# ML estimates for real and hypothetical materials (not simulated directly)

RbScMo2O8 (P-3m1), Mo vacancy, in the growth that favours it most
functional: ML-r2SCAN with HSE06 band edges
remark: further charges may be stable
formation energy with Fermi level in mid gap: 5.87 eV